Estimated by a model fitted to DFT

- monoclinic HfO2 (space group P21/c), Sr at a site normally held by Hf directly beside Re substituting for Hf: ML-HSE06 (remark: shallow levels aren't counted) ε(0/-1) referenced to the valence band edge 3.04 eV
- SiC, vacancy-mediated Cd_Si (V_Si partner) in the -1 charge state, 4H: ML-r2SCAN energy barrier for diffusion (excluding formation) 3.81 eV